Machine-learning estimates, not calculations

Crystal, Theory, Remark, W_sep [J/m^2]
film of In(110) on Pt2Ge(10-10), ML-predicted r²SCAN+rVV10, -, 2.29
R-3m PtCoO2(01-12) on R-3m KErS2(10-14), ML-predicted r²SCAN+rVV10, this method failed a lab check: work of separation, 0.92
film of ZrSe2(0001) on AlF3(10-11), ML-predicted r²SCAN+rVV10, -, 0.13
film of Pm(0001) on Sb2Te2Se(0001), ML-predicted r²SCAN+rVV10, this method failed a lab check: work of separation, 1.8